Estimates for ideal, clean interfaces

| formula | theory | remark | work per unit area to separate the interface into two free surfaces [J/m2] |
|---|---|---|---|
| P3121 IrGe4(10-10) on P21/m HfTe3(001) | surrogate r²SCAN+rVV10 | - | 0.92 |
| P-3m1 Sb2Te(0001) on Pnma Ni2Si(101) | surrogate r²SCAN+rVV10 | - | 1.49 |
| Pm-3m ZrRu(110) on Fm-3m NiSi2(111) | surrogate r²SCAN+rVV10 | - | 3.77 |
| Fm-3m Co2FeGa(100) on I4/mmm Mn2Au(001) | surrogate r²SCAN+rVV10 | - | 3.76 |
| CuS(0001) (P6_3/mmc)/Mo3B2(110) (P4/mbm) stack | surrogate r²SCAN+rVV10 | - | 3.85 |
| Cmcm Hf3AlN(001) on P-4m2 AlGaAs2(001) [zincblende (100)] | surrogate r²SCAN+rVV10 | this method failed a lab check: work of separation | 2.26 |
| Bi2In4S9(001) (P2_1/m)/BeTe(110) (F-43m) stack | surrogate r²SCAN+rVV10 | - | 0.92 |
| Pm-3m ScPt3(100) on I4/mmm Pt2Si(100) | surrogate r²SCAN+rVV10 | - | 3.65 |
| GdNbO4(110) (C2/c)/NaI(100) (Fm-3m) stack | surrogate r²SCAN+rVV10 | - | 0.53 |
| Cu(110) (Fm-3m)/Cr3C2(001) (Pnma) stack | surrogate r²SCAN+rVV10 | - | 3.6 |
| Nd(0001) (P6_3/mmc)/MgB2(10-10) (P6/mmm) stack | surrogate r²SCAN+rVV10 | - | 3.57 |
| Sc5Ge3(0001) (P6_3/mcm)/Re(0001) (P6_3/mmc) stack | surrogate r²SCAN+rVV10 | - | 3.54 |
| W(100) (Pm-3n)/ZrRh3(100) (Pm-3m) stack | surrogate r²SCAN+rVV10 | - | 5.59 |
| Li(111) (Im-3m)/Na2O(111) (Fm-3m) stack | surrogate r²SCAN+rVV10 | this method failed a lab check: work of separation | 0.75 |
| P63/mmc TaS2(0001) on Pnma ThSe2(001) | surrogate r²SCAN+rVV10 | this method failed a lab check: work of separation | 0.74 |
| YGe(001) (Cmcm)/GeS(100) (Pnma) stack | surrogate r²SCAN+rVV10 | this method failed a lab check: work of separation | 0.94 |
| SrGa4(112) (I4/mmm)/PaAs2(001) (P4/nmm) stack | surrogate r²SCAN+rVV10 | - | 1.04 |
| SrPd2(110) (Fd-3m)/Cu15Si4(110) (I-43d) stack | surrogate r²SCAN+rVV10 | - | 2.95 |
| ZrTe(11-20) (P-6m2)/AuZn(110) (Pm-3m) stack | surrogate r²SCAN+rVV10 | - | 1.65 |
| Er(10-11) (P6_3/mmc)/PrMg2(110) (Fd-3m) stack | surrogate r²SCAN+rVV10 | - | 2.1 |
| MoO2(100) (P4_2/mnm)/BiGaO3(010) (Pcca) stack | surrogate r²SCAN+rVV10 | this method failed a lab check: work of separation | 0.58 |
| Pnma BiF3(010) on P4/nbm BaAl2Te4(100) | surrogate r²SCAN+rVV10 | - | 0.41 |
| Ni2In3(10-10) (P-3m1)/PtSb(10-10) (P6_3/mmc) stack | surrogate r²SCAN+rVV10 | - | 2.46 |
| P6/mmm BaAg5(10-10) on I4/mmm Ba2PbO4(001) | surrogate r²SCAN+rVV10 | this method failed a lab check: work of separation | 1.09 |